I-42m Cu2CdSiTe4(110) on Pna21 LiB3O5(100); ML-r2SCAN+rVV10 with HSE06 band edges; valence band step from LiB<sub>3</sub>O<sub>5</sub> to Cu<sub>2</sub>CdSiTe<sub>4</sub>: 4.91 eV
InSb/HgCdSe (Hg content 31.25%) (substrate: InAs<sub>0.5</sub>Sb<sub>0.5</sub>(001)); ML-HSE06+SOC (remark: this method failed a lab check); conduction band step from InSb to Hg<sub>0.3125</sub>Cd<sub>0.6875</sub>Se: -0.61 eV
MoO<sub>2</sub>(10-1) [P2<sub>1</sub>/c] deposited on CaPtF<sub>6</sub>(01-12) [R-3]; ML-r2SCAN+rVV10 with HSE06 band edges (remark: this method failed a lab check); electron injection barrier: 1.27 eV
AlGaSb (Al content 6.25%)/Zn<sub>0.1875</sub>Cd<sub>0.0625</sub>Mg<sub>0.75</sub>Te (substrate: MgTe(001)); ML-HSE06+SOC (remark: this method failed a lab check); conduction band step from Al<sub>0.0625</sub>Ga<sub>0.9375</sub>Sb to Zn<sub>0.1875</sub>Cd<sub>0.0625</sub>Mg<sub>0.75</sub>Te: 0.96 eV
BaSrO6 (Aea2), at 300 K; ML-r²SCAN; k<sub>L</sub> (no isotope scattering): 1.78 W/(m·K)
Al<sub>3</sub>GaZn (Pbca, orthorhombic); ML-r²SCAN; heat of formation: 0.08 eV atom⁻¹
Ru<sub>4</sub>TaTi<sub>3</sub> (I4/mmm, tetragonal); ML-r²SCAN; B<sub>0</sub>: 244 GPa
Pca21 ZrO2(110) on Pbam Bi2Al4O9(001); ML-r2SCAN+rVV10 with HSE06 band edges; valence band step from Bi<sub>2</sub>Al<sub>4</sub>O<sub>9</sub> to ZrO<sub>2</sub>: -0.66 eV
AsS2 (P-1), (01-1) surface, from the bulk band edges; ML-r2SCAN+rVV10; IP: 5.64 eV
AlAsSe (R-3m); ML-r2SCAN and r2SCAN+rVV10; ε(0): 8.4
NiSe<sub>3</sub> bilayer; ML-r2SCAN+rVV10 (remark: this method failed a lab check); work of separation: 0.446 J m⁻²
Ag<sub>2</sub>GeMgS<sub>4</sub> (I-4, tetragonal), Al<sub>Ge</sub>; ML-r2SCAN with HSE06 band edges (remark: further charges may be stable); ε(−1/0) − E<sub>v</sub>: 0.33 eV
Fm-3m Al(100) on Immm Li2PdO2(011); ML-r2SCAN+rVV10 with HSE06 band edges (remark: this method failed a lab check); electron injection barrier: 0.99 eV
AsPt<sub>2</sub>Si (P2<sub>1</sub>/m, monoclinic); ML-r²SCAN; predicted E<sub>g</sub>: 0.00 eV
CoSiTe (Pbca, orthorhombic), V<sub>Co</sub>, in the growth that favours it most; ML-r2SCAN with HSE06 band edges (remark: further charges may be stable); defect formation energy with E<sub>F</sub> halfway between the VBM and CBM: 2.38 eV
BCuRa<sub>4</sub>S<sub>3</sub> (P4/nmm, tetragonal), neutral V<sub>S</sub>, S-rich; ML-r²SCAN; formation enthalpy: 4.94 eV
NbSe<sub>3</sub>(001) [P2<sub>1</sub>/m] deposited on Sr<sub>4</sub>As<sub>2</sub>O(001) [I4/mmm]; ML-r2SCAN+rVV10 with HSE06 band edges (remark: this method failed a lab check); electron injection barrier: 1.31 eV
crystalline La3Ta on amorphous ZrO2; ML-r²SCAN (remark: a learned potential made the glass; this method failed a lab check); EWF: 3.52 eV
tetragonal DyCu2Si2 (I4/mmm); ML-r²SCAN; G: 82 GPa
YPd3 on ZnO(10-10); ML-r2SCAN with HSE06 band edges (remark: this method failed a lab check); electron injection barrier: -0.24 eV
C<sub>6</sub>CuGd<sub>3</sub> (P-1, triclinic); ML-PBEsol; B<sub>0</sub>: 112 GPa
ScHfGe (R3m); ML-r²SCAN; intrinsic resistivity at 300 K: 73 μΩ·cm
BaN<sub>3</sub>SrTa (C2/c, monoclinic); ML-r²SCAN; G: 35.7 GPa
BaRaLaYTi4Se13 (P1); ML-r2SCAN+U; electron effective mass m*: 1.55 m_0
Fe<sub>3</sub>S<sub>4</sub> bilayer; ML-r2SCAN+rVV10 (remark: this method failed a lab check); work of separation: 0.381 J m⁻²
O<sub>8</sub>Rb (C2/m, monoclinic); ML-r²SCAN; heat of formation: -0.35 eV atom⁻¹
H<sub>6</sub>IrLi<sub>2</sub>O<sub>6</sub> (P-1, triclinic); ML-HSE06; high-frequency dielectric constant ε<sub>∞</sub>: 3.01
BiSe<sub>2</sub> bilayer; ML-r2SCAN+rVV10 (remark: this method failed a lab check); work of separation: 0.338 J m⁻²
AmNbO<sub>4</sub> (P2/c, monoclinic); ML-HSE06, on the structure from r2SCAN; high-frequency dielectric constant ε<sub>∞</sub>: 4.84
La<sub>2</sub>Pb (Pnma, orthorhombic), (100) surface; ML-RPBE; E<sub>ads</sub>(C) from RPBE: 1.45 eV
monolayer GeSe on Ir(100); ML-r2SCAN+rVV10 with HSE06 band edges (remark: this method failed a lab check); electron injection barrier: 0.72 eV
Cu<sub>3</sub>O<sub>4</sub>Ti (P2/m, monoclinic); ML-r2SCAN+U; predicted E<sub>g</sub>: 1.00 eV